Machine-learning estimates, not calculations

## P42/nmc ZrO2(001)/Pna21 BiInO3(110) interface
ML-r²SCAN+rVV10 results
work of separation: 1.06 J/m²

## Fm-3m DyH2(111) on Pnma PdSi(111)
ML-r²SCAN+rVV10 results
work of separation: 2.22 J/m²